A fitted model's guesses (not first-principles results)

We ran ML-HSE06 with spin–orbit coupling on the interface of Ga0.125In0.875As with Ga0.25Al0.75Sb (substrate: GaSb(001)) (remark: this method failed a lab check) and found that its conduction band step from In0.875Ga0.125As to Al0.75Ga0.25Sb is 1.40 eV.
When a Li substitutional on Hg (Li_Hg) in Hg2P2O7·2H2O (space group P-1) is calculated with ML-DD-RSH-CAM (remark: further charges may be stable), the (0/1−) CTL above the VBM is 2.16 eV.